Estimates, from a fitted model

Each compound, then its ML-estimated bulk modulus B [gigapascals]
LiLaSb2 | 54
tetragonal Co3P (space group I-4) | 196
Zr0.1Hf0.9 | 106
GdCoO3 | 177
V2B0.606Al19.594 | 93
Gd3Co29Ge4B10 | 202
Sr2GeO4 | 88
NaLi3(RhO3)2 | 98
RuB0.96Al0.04O4 | 98
PAuSe4 | 14.9
Dy3O12PmTi3 | 189
NiIn4 (space group Ccce) | 64
RbYO2 | 86
SrMg2Au2 | 56
Bi4Ge5STe10 | 39.3
BiS | 40.1
Y2Ga3 | 77
Co2W3C0.74N0.26 | 341
Fe2Ge10Ni8Tm9 | 118
K3CoSBr4O3 | 17.5
Mn2S2O13 | 19.9
P0.15Ge0.85 | 63
Ta0.05Hf0.95C0.967 | 248
CeS2O8 | 36.0
Ta2Ti4O | 183
cubic Ni3CRu (space group Pm-3m) | 231
Pb0.498Sn0.498S0.966I0.038 | 33.8
Ti5Ge6 | 136
BiI2 | 14.9
Mg0.76Fe2.24O4 | 186
Sc0.66Zr0.34F3.4 | 71
BaSbH4FO5 | 41.4